Machine-learning estimates, not calculations

Formula & Method & Remark & Ideal work of separation [J/m^2] \\
\hline
HoAs (100) [Fm$\bar{3}$m]/Re (0001) [P6$_3$/mmc] junction & ML-estimated r2SCAN+rVV10 & - & 2.5 \\
LiPb (11$\bar{2}$0) [R$\bar{3}$m]/BAs (110) [F$\bar{4}$3m] junction & ML-estimated r2SCAN+rVV10 & this method failed a lab check: work of separation & 1.09 \\
Im-3m W(110) on P21/c As2Se3(010) & ML-estimated r2SCAN+rVV10 & this method failed a lab check: work of separation & 2.38 \\
SrNb$_4$O$_6$ (001) [P4/mmm]/BaO$_2$ (001) [I4/mmm] junction & ML-estimated r2SCAN+rVV10 & this method failed a lab check: work of separation & 1.09 \\
AgScO$_2$ (01$\bar{1}$2) [R$\bar{3}$m]/BaSnO$_3$ (100) [Pm$\bar{3}$m] junction & ML-estimated r2SCAN+rVV10 & - & 1.24 \\
TiIr$_3$ (110) [Pm$\bar{3}$m]/CuAu$_3$ (110) [Pm$\bar{3}$m] junction & ML-estimated r2SCAN+rVV10 & - & 4.35 \\
VB (010) [Cmcm]/Ti$_2$N (110) [P4$_2$/mnm] junction & ML-estimated r2SCAN+rVV10 & - & 5.24 \\
HoHg (110) [Pm$\bar{3}$m]/NbSe$_2$ (0001) [P6$_3$/mmc] junction & ML-estimated r2SCAN+rVV10 & - & 1.96 \\
I-43d Y2C3(100) on Fm-3m MnSe(100) & ML-estimated r2SCAN+rVV10 & this method failed a lab check: work of separation & 1.4 \\
Nb$_3$Sn (111) [Pm$\bar{3}$n]/AlP (111)B [F$\bar{4}$3m] junction & ML-estimated r2SCAN+rVV10 & this method failed a lab check: work of separation & 2.85 \\
ScB$_2$ (10$\bar{1}$1) [P6/mmm]/CrSb (10$\bar{1}$0) [P6$_3$/mmc] junction & ML-estimated r2SCAN+rVV10 & - & 1.93 \\
Ag (100) [Fm$\bar{3}$m]/Cu$_2$ZnGeTe$_4$ (001) [I$\bar{4}$] junction & ML-estimated r2SCAN+rVV10 & this method failed a lab check: work of separation & 1.32 \\
Tm (0001) [P6$_3$/mmc]/ZrRu (100) [Pm$\bar{3}$m] junction & ML-estimated r2SCAN+rVV10 & - & 4.42 \\
Nb$_2$B$_3$ (010) [Cmcm]/Rb$_2$O (110) [Fm$\bar{3}$m] junction & ML-estimated r2SCAN+rVV10 & this method failed a lab check: work of separation & 1.5 \\
BeS (110) [F$\bar{4}$3m]/SiC$_2$N$_4$ (110) [Pn$\bar{3}$m] junction & ML-estimated r2SCAN+rVV10 & - & 0.38 \\
P42/mnm TiO2(100) on Pnma LaYO3(100) & ML-estimated r2SCAN+rVV10 & - & 1.34 \\